Rough figures, taken from calculations and perturbed at random.

The approximate HSE06 number for the donor level (0/+1) above E_v of Si on Ga's site next to a vacancy of Ga in zinc-blende GaP (F-43m) (remark: Si_Ga–v_Ga can rearrange into a lower defect) is 0.00 eV.
The approximate r2SCAN+rVV10 with HSE06 band edges hole barrier from MgSe2 into MgH2 for tetragonal MgH2 (100) with a cubic MgSe2 (100) overlayer is about 1.8 eV.
Estimated energy with respect to the main interfacial site when replacing indium in the first atomic layer of InP for Mn substituting for Ga or In at the In0.5Ga0.5As/InP(001) interface (at a coverage of 1.43 × 10¹⁴ atoms cm⁻²) (approximate HSE06): about 0.01 eV.
Method: approximate r2SCAN; property: segregation energy E_seg from the In0.5Ga0.5P interior; structure: Be in place of Ga or In at the interface of In0.5Ga0.5P on GaAs(001) (1.56×10¹⁴ per cm²); value: -0.2 eV.
The approximate PBE0 prediction for the double acceptor level (-2/-1) above E_v of Sc at the Hf position neighboring Nb at the Hf position in monoclinic HfO2 is about 5.3 eV.
The E_m along [0 0 1] that approximate HSE06 assigns to migration of the S_O–Va_O pair in α-quartz GeO2 (P3121, trigonal, neutral charge state) (remark: The program warned of excitonic_instability at the lowest form or on the highest hop, so an electronic state may not be the lowest; At the highest saddle the closed shell isn't the lowest electronic state) is about 3.6 eV.
For C2/m As2Te3(100) on P-3m1 TiS2(0001), we find the approximate r2SCAN+rVV10 with HSE06 band edges electron barrier from TiS2 into As2Te3 to be 0.02 eV.
The binding energy E_b (neutral pair from neutral constituents, positive = bound) for Sn at the Si position neighboring Hf at the Si position in α-quartz SiO2 (P3221, trigonal), according to approximate HSE06, is -0.16 eV.
If you need the average segregation energy per defect for a Σ5(310) GB in Cu with interstitial S at site 1, approximate r2SCAN (VASP, on a learned potential's structure, cutoff ev: 450, mesh ang: 32) gives about -0.71 eV.
